Estimates for ideal, clean interfaces

| Compound | Functional | Remark | Work of separation [J/m²] |
|---|---|---|---|
| Ti(10-10) on top of LaCuO2(01-12) | ML-r2SCAN+rVV10 | this method failed a lab check: work of separation | 2.6 |
| TaAs(103) on top of Bi3Se4(0001) | ML-r2SCAN+rVV10 | - | 0.71 |
| BaO2(001) on top of Ba2CaWO6(110) | ML-r2SCAN+rVV10 | - | 0.63 |
| MoC(11-20) on top of MgCN2(01-12) | ML-r2SCAN+rVV10 | this method failed a lab check: work of separation | 1.44 |
| Fm-3m RbBr(100) on P63/mmc InGaO3(0001) | ML-r2SCAN+rVV10 | - | 0.25 |
| Pb(100) on top of Li2PdO2(001) | ML-r2SCAN+rVV10 | this method failed a lab check: work of separation | 0.41 |
| tetragonal YSi2(001) on top of NdGa2(10-11) | ML-r2SCAN+rVV10 | - | 1.96 |
| MgPd(110) on top of Fe4N(100) | ML-r2SCAN+rVV10 | - | 2.82 |
| HfN(100) on top of Ta5B6(010) | ML-r2SCAN+rVV10 | - | 4.69 |
| Bi(01-12) on top of Ni2Si(001) | ML-r2SCAN+rVV10 | - | 1.82 |
| TaO2(110) on top of Ag(111) | ML-r2SCAN+rVV10 | - | 0.92 |
| KNiF3(100) on top of tetragonal BaTiO3(100) | ML-r2SCAN+rVV10 | - | 2.04 |
| I4/mmm TiAl3(001) on Pm-3m Ti3AlC(100) | ML-r2SCAN+rVV10 | - | 3.5 |
| NbGe2(0001) on top of Nb3Au(111) | ML-r2SCAN+rVV10 | - | 3.74 |
| W5Si3(100) on top of HfSiS(001) | ML-r2SCAN+rVV10 | - | 1.32 |
| Pb(001) coating on C-terminated Ti3AlC(001) | ML-r2SCAN+rVV10 | this method has passed no lab check, and failed one on pairs that react | 1.58 |
| hexagonal YSi2(10-10) on top of Ir(100) | ML-r2SCAN+rVV10 | - | 4.99 |
| Mo3B2(100) on top of GaSb(110) | ML-r2SCAN+rVV10 | this method failed a lab check: work of separation | 2.58 |
| Ta3Al2C(100) on top of ScNbO4(010) | ML-r2SCAN+rVV10 | this method failed a lab check: work of separation | 2.05 |
| Ga(010) coating on YTaO4(−111) | ML-r2SCAN+rVV10 | this method failed a lab check: a work of adhesion's change between two substrates | 0.62 |
| Sn(100) on top of Ni3Se2(01-12) | ML-r2SCAN+rVV10 | - | 0.72 |
| Pm-3m Ti3AlC(100) on R-3m KHoS2(10-14) | ML-r2SCAN+rVV10 | this method failed a lab check: work of separation | 1.73 |
| HfB2(10-11) on top of Ti3SiC2(10-12) | ML-r2SCAN+rVV10 | - | 4.08 |
| Fm-3m Li3Sb(100) on I4/mmm Rb2HgO2(001) | ML-r2SCAN+rVV10 | - | 0.87 |
| CaI2(0001) on top of CaGe2O5(010) | ML-r2SCAN+rVV10 | - | 0.18 |
| Th(100) on top of tetragonal BaTiO3(100) | ML-r2SCAN+rVV10 | this method failed a lab check: work of separation | 2.27 |
| Immm V3B4(001) on I4/mmm MoSi2(101) | ML-r2SCAN+rVV10 | - | 4.62 |
| Zr3Te(100) on top of MgBe2N2(10-11) | ML-r2SCAN+rVV10 | this method failed a lab check: work of separation | 1.16 |
| ZrRu(100) on top of BaSiO3(001) | ML-r2SCAN+rVV10 | this method failed a lab check: work of separation | 1.18 |
| TaO2(110) on top of BaAg5(10-10) | ML-r2SCAN+rVV10 | - | 1.26 |
| Co2B(211) on top of CuS(0001) | ML-r2SCAN+rVV10 | - | 2.47 |
| R-3m KBiS2(10-14) on Immm Sr2PdO3(001) | ML-r2SCAN+rVV10 | - | 0.72 |